{"formula": "Al3GaIrSr", "sg": "Pmma, #51", "case": "neutral missing Ga atom, Ga-rich limit", "xc": "ML-r2SCAN", "formation energy E_f [eV]": 1.86}
{"formula": "NYZr6", "sg": "P-1, #2", "case": "neutral missing N atom, N-rich limit", "xc": "ML-r2SCAN", "formation energy E_f [eV]": 4.11}